ML estimates for materials that may not exist (not first-principles results).

[ML-r²SCAN+rVV10] Fm-3m ScAs(100) on Fm-3m PaN(111) (remark: this method failed a lab check): W_sep = 2.37 J m⁻²
[ML-r²SCAN+rVV10] Fm-3m Pd(110) on Fm-3m TaC(100) (remark: this method failed a lab check): W_sep = 3.26 J m⁻²
[ML-r²SCAN+rVV10] Pnnm PtGe2(101)/P213 CoSi(100) (remark: this method failed a lab check): W_sep = 2.57 J m⁻²
[ML-r²SCAN+rVV10] Fm-3m Ag(100)/P63/mmc MoTe2(0001) (remark: this method failed a lab check): W_sep = 0.81 J m⁻²
[ML-r²SCAN+rVV10] F-43m CdS(110)/P-4m2 Ga2AsP(001) [zincblende (100)] (remark: this method failed a lab check): W_sep = 0.97 J m⁻²
[ML-r²SCAN+rVV10] Ia-3 La2O3(110)/P42/mnm SnO2(110), coincidence cell 3 (remark: this method failed a lab check): W_sep = 1.39 J m⁻²
[ML-r²SCAN+rVV10] Pmn21 Cu2CdSiSe4(010)/Pm-3m SrTiO3(100) (remark: this method failed a lab check): W_sep = 0.50 J m⁻²
[ML-r²SCAN+rVV10] P63/mmc Ti(10-10) on P-3m1 Pd3P2S8(0001) (remark: this method failed a lab check): W_sep = 3.84 J m⁻²
[ML-r²SCAN+rVV10] I41md NbAs(101)/P-4m2 InGaAs2(001) [zincblende (100)] (remark: this method failed a lab check): W_sep = 1.65 J m⁻²
[ML-r²SCAN+rVV10] Fm-3m BaF2(111)/Cmmm Ta5B6(010) (remark: this method failed a lab check): W_sep = 1.11 J m⁻²
[ML-r²SCAN+rVV10] P-3m1 BaMg2Sb2(10-11)/P-4m2 AlGaAs2(100) [zincblende (110)], coincidence cell 3 (remark: this method failed a lab check): W_sep = 0.52 J m⁻²
[ML-r²SCAN+rVV10] Pbcn AlTaO4(001)/Fdd2 Ba3P4(100), coincidence cell 3 (remark: this method failed a lab check): W_sep = 0.97 J m⁻²
[ML-r²SCAN+rVV10] P21/m ZrSe3(001)/Cmcm ZrSi(010) (remark: this method failed a lab check): W_sep = 0.92 J m⁻²
[ML-r²SCAN+rVV10] R-3 ZnPdF6(01-12)/R-3m Bi2Se3(0001) (remark: this method failed a lab check): W_sep = 0.24 J m⁻²
[ML-r²SCAN+rVV10] Im-3m V(100) on Ia-3 Sc2O3(100) (remark: this method failed a lab check): W_sep = 2.06 J m⁻²
[ML-r²SCAN+rVV10] Pnma NiSi(111)/Pnma YScO3(100) (remark: this method failed a lab check): W_sep = 1.82 J m⁻²
[ML-r²SCAN+rVV10] Fm-3m Ir(100)/R-3m Pt3Te4(0001) (remark: this method failed a lab check): W_sep = 2.38 J m⁻²
[ML-r²SCAN+rVV10] C2/m TaTe2(20-1) on P63/mmc Ti2AlC(0001) (remark: this method failed a lab check): W_sep = 2.35 J m⁻²
[ML-r²SCAN+rVV10] C2/c Pd5B2(11-1) on Cmc21 BaZnF4(010) (remark: this method failed a lab check): W_sep = 0.60 J m⁻²
[ML-r²SCAN+rVV10] P63/mmc MgMoN2(10-12)/Pm-3m SrTiO3(100) (remark: this method failed a lab check): W_sep = 1.74 J m⁻²
[ML-r²SCAN+rVV10] F-43m GaSb(110)/Pmc21 AlGaN2(100) [wurtzite (11-20)] (remark: this method failed a lab check): W_sep = 0.98 J m⁻²
[ML-r²SCAN+rVV10] P-6m2 WN(0001)/Pmn21 Ag3PS4(100) (remark: this method failed a lab check): W_sep = 2.91 J m⁻²
[ML-r²SCAN+rVV10] Pmn21 Cu2CdGeS4(010)/I4/mcm CuAl2(110) (remark: this method failed a lab check): W_sep = 1.09 J m⁻²
[ML-r²SCAN+rVV10] I4/mmm MoSi2(001)/Im-3m W(110) (remark: this method failed a lab check): W_sep = 4.87 J m⁻²